# Properties predicted by machine learning for possibly hypothetical materials (not simulated directly)

formula	method	remark	ideal work of separation (W_sep) [J/m²]
triclinic In4Sn3O12(001)/β-TeO3(0001) interface	ML-r²SCAN+rVV10	this method failed a lab check	2.43
trigonal SrZn2P2(0001)/A-type Nd2O3(01-11) interface	ML-r²SCAN+rVV10	this method failed a lab check	1.08
monoclinic ZrSe3(001)/cubic KHgF3(100) interface, lattice match 4	ML-r²SCAN+rVV10	this method failed a lab check	0.47
monoclinic AlGa3N4(010) [wurtzite (11-20)]/monoclinic TiS3(10-1) interface	ML-r²SCAN+rVV10	this method failed a lab check	0.57
rutile RuO2(110)/fcc Cu(100) interface, lattice match 2	ML-r²SCAN+rVV10	this method failed a lab check	1.98
hexagonal MoS2(0001)/trigonal SrGeTeO6(0001) interface	ML-r²SCAN+rVV10	this method failed a lab check	0.29
rhombohedral As(0001)/tetragonal Ta2Se(001) interface	ML-r²SCAN+rVV10	this method failed a lab check	0.41
Fm-3m Ni(111) on Pnnm FeP2(010)	ML-r²SCAN+rVV10	this method failed a lab check	3.20
Fm-3m PrH2(110) on P63/mmc WSe2(0001)	ML-r²SCAN+rVV10	this method failed a lab check	0.78
hexagonal GaS(0001)/cubic ZnO(100) interface	ML-r²SCAN+rVV10	this method failed a lab check	0.43
Im-3m Cr(100) on Pm-3m SrTiO3(100)	ML-r²SCAN+rVV10	this method failed a lab check	2.84
Fd-3m LaMg2(100) on Fm-3m LaTe(100)	ML-r²SCAN+rVV10	this method failed a lab check	1.09
Pm-3m RbCaF3(100) on I-42d CuBSe2(110)	ML-r²SCAN+rVV10	this method failed a lab check	0.20
orthorhombic Gd3NbO7(010)/rhombohedral CaCN2(01-12) interface	ML-r²SCAN+rVV10	this method failed a lab check	1.00
P42/nmc ZrO2(001) on Cmce Bi2TeO6(010)	ML-r²SCAN+rVV10	this method failed a lab check	2.11
cubic Ba3SnO(100)/tetragonal Hf3Si2(100) interface	ML-r²SCAN+rVV10	this method failed a lab check	1.96
orthorhombic V2MoO8(010)/L12 HfIr3(111) interface	ML-r²SCAN+rVV10	this method failed a lab check	2.91
δ-Ni2Si(101)/M'-GdTaO4(11-1) interface	ML-r²SCAN+rVV10	this method failed a lab check	1.18
hexagonal Mg(0001)/cubic TiC(100) interface	ML-r²SCAN+rVV10	this method failed a lab check	1.75
R-3m Ba3V2O8(0001) on Pmc21 AlInN2(010) [wurtzite (10-10)]	ML-r²SCAN+rVV10	this method failed a lab check	0.90
Fm-3m NaH(100) on P63mc CdS(11-20)	ML-r²SCAN+rVV10	this method failed a lab check	0.56
tetragonal CdZnTe2(100) [zincblende (110)]/chalcopyrite MgGeP2(100) interface	ML-r²SCAN+rVV10	this method failed a lab check	0.76
cubic CoSi(110)/GaSe(0001) (P63/mmc) interface	ML-r²SCAN+rVV10	this method failed a lab check	0.31
fcc Pt(111)/tetragonal Cu2ZnGeS4(001) interface	ML-r²SCAN+rVV10	this method failed a lab check	1.48
hexagonal Ti(0001)/trigonal Ac2O3(0001) interface	ML-r²SCAN+rVV10	this method failed a lab check	2.09
I41/amd BaCu2O2(001) on P-3m1 Ge2As2Te5(0001)	ML-r²SCAN+rVV10	this method failed a lab check	0.64
I-42d CuInS2(110) on P4/mmm FePt(001)	ML-r²SCAN+rVV10	this method failed a lab check	2.39
hexagonal YCu5(0001)/cubic ZrO2(110) interface	ML-r²SCAN+rVV10	this method failed a lab check	1.74
orthorhombic Ca2Sn(100)/cubic BaSnO3(100) interface	ML-r²SCAN+rVV10	this method failed a lab check	2.61
P63mc PbI2(0001) [4H polytype] on F-43m BeTe(110)	ML-r²SCAN+rVV10	this method failed a lab check	0.15
cubic YMg(100)/tetragonal SnO2(100) interface	ML-r²SCAN+rVV10	this method failed a lab check	5.00
orthorhombic Ta5B6(010)/bcc Mo(100) interface	ML-r²SCAN+rVV10	this method failed a lab check	6.22